# Output of a DFT surrogate for possibly hypothetical materials

* La4Zr2ScAl9 (P6/mmm): ML-DFT-r2SCAN shear modulus 54 GPa